# Learned estimates of DFT results for materials that may not exist

Task: estimate the ML-r²SCAN result for La$_2$O$_2$(SiO$_3$) (C2/c, monoclinic).
Answer: predicted E$_{gap}$ 4.99 eV

Q: What does ML-r²SCAN give for a-Si$_{29.9}$Y$_{4.1}$O$_{66}$ (remark: a learned potential made the glass)?
A: The energy of formation is -3.01 eV per atom.

Task: estimate the ML-r²SCAN result for LiAlZn2SiS6 (Cmc21).
Answer: electronic contribution to the dielectric constant from r2SCAN 4.75

Q: What does ML-r2SCAN+rVV10 with HSE06 band edges give for the Pd(111)/single-layer h-BN contact (remark: this method failed a lab check)?
A: The n-type Schottky barrier height is 3.26 eV.

Q: What does ML-r2SCAN+rVV10 give for P63/mmc YSF(10-10) on R-3c Al2O3(0001) (remark: this method failed a lab check)?
A: The ideal work of separation is 0.97 J m⁻².

Q: What does ML-r²SCAN give for SrNiAl$_2$ (P$\bar{3}$1c, trigonal)?
A: The unscreened plasma frequency is 4.27 eV.

Q: What does ML-r2SCAN+rVV10 give for a-Hf$_{29.4}$Na$_{5.4}$Y$_{1.5}$O$_{63.7}$ (remark: a learned potential made the glass)?
A: The formation energy E$_f$ is -3.62 eV per atom.

Q: What does ML-HSE give for the (001) surface of CdAl$_2$Se$_2$Te$_2$ (C2, monoclinic) (from the bulk band edges)?
A: The valence band maximum below the vacuum level is 6.34 eV.

Task: estimate the ML-r²SCAN result for TiNbSbO$_6$ (Cc, monoclinic).
Answer: m$_e$* 2.74 m_e

Q: What does ML-r²SCAN give for an amorphous SiO$_2$/HfO$_2$ stack with an oxide layer whose cations are 75% lutetium and 25% yttrium (remark: a learned potential made the glass; this method failed a lab check; the HfO2 is largely crystalline)?
A: The ΔV$_T$ is -0.270 V.

Q: What does ML-r2SCAN+rVV10 with HSE06 band edges give for the Co(10$\bar{1}$0)/single-layer SnSe$_2$ contact (remark: this method failed a lab check)?
A: The n-type Schottky barrier height is 0.33 eV.

Task: estimate the ML-r2SCAN+rVV10 with HSE06 band edges result for monoclinic Ba$_2$Bi$_2$O$_5$(100) covered by orthorhombic SiSe$_2$(110).
Answer: ΔE$_v$ (SiSe$_2$ relative to Ba$_2$Bi$_2$O$_5$) -0.71 eV

Task: estimate the ML-r2SCAN with HSE06 band edges result for RhO2 on AlSb(001) (remark: this method failed a lab check).
Answer: n-type Schottky barrier height 1.45 eV

Q: What does ML-r²SCAN give for Ba9Ta2Ti3H3N13 (P1)?
A: The hole effective mass m$_h$* is 5.6 m_e.

Q: What does ML-r²SCAN give for ScIn$_2$Sb$_2$N$_5$ (P1, triclinic)?
A: The electronic contribution to the dielectric constant from r2SCAN is 8.6.

Q: What does ML-r2SCAN+rVV10 with HSE06 band edges give for the interface between Rh(111) and diamond-structured C(001)?
A: The n-type Schottky barrier height is 4.51 eV.